# Values estimated by a neural network for possibly hypothetical materials

Ta2O5 (space group C2/c), (100) surface, from the bulk band edges; ML-HSE06 hybrid DFT; E_vac − E_VBM 8.9 eV
SrZr(PO₄)₂ (space group P-1, no. 2), (010) slab, from the bulk band edges; ML-r2SCAN meta-GGA; E_vac − E_VBM 6.2 eV
Rb2AsCl5 (space group I4mm), (100) surface, from the bulk band edges; ML-HSE06 hybrid DFT; E_vac − E_VBM 6.6 eV
Ca3In2O6 (space group I4/mmm), (001) surface, from the bulk band edges; ML-r2SCAN meta-GGA; E_vac − E_VBM 4.9 eV
β-K₂CrO₄, (010) slab, from the bulk band edges; ML-HSE06 hybrid DFT; E_vac − E_VBM 7.7 eV
NaLi₄Yb₂FeF₁₄ (space group P-1, no. 2), (02-1) slab, from the bulk band edges; ML-HSE06 hybrid DFT; E_vac − E_VBM 9.3 eV
Cd2OS (space group Cmc21), (010) surface, from the bulk band edges; ML-r2SCAN meta-GGA; E_vac − E_VBM 6.2 eV
KHfAl₅As₂S₁₃ (space group P1, no. 1), (1-10) slab, from the bulk band edges; ML-HSE06 hybrid DFT; E_vac − E_VBM 6.5 eV
PbHfN₂ (space group C2, no. 5), (001) slab, from the bulk band edges; ML-r2SCAN+rVV10; E_vac − E_VBM 4.0 eV
orthorhombic SrCuO₂, (001) slab, from the bulk band edges; ML-HSE06 hybrid DFT; E_vac − E_VBM 4.8 eV
Ba₃PF₃ (space group P2₁/m, no. 11), (100) slab, from the bulk band edges; ML-r2SCAN meta-GGA; E_vac − E_VBM 2.5 eV
Cs5Ni3Sn2P10 (space group P-1), (01-1) surface, from the bulk band edges; ML-HSE06 hybrid DFT; E_vac − E_VBM 3.2 eV